According to ML-hybrid DFT (HSE06), Ba on the K site (Ba(K)) in K2AgSb (space group Cmcm, no. 63) (remark: further charges may be stable) has a transition level above valence band (+1/0) of 1.65 eV.
At the ML-hybrid DFT (HSE06) level, the (110) surface plane of Rb2AgAu3I8 (space group C2/c, no. 15) (from the bulk band edges) shows an ionization energy of 6.06 eV.
According to ML-r²SCAN+rVV10, Tl4CePu3S8 (space group R-3m, no. 166) (at T = 300 K) has an isotopically pure lattice thermal conductivity of 1.21 W/(m K).
At the ML-HSE06 with spin–orbit coupling level, the interface of Ge0.1875Si0.8125 with Ge0.375Si0.625 (substrate: Si0.03125Ge0.96875(001)) (remark: this method failed a lab check) shows a hole barrier from the first layer into the second of -0.09 eV.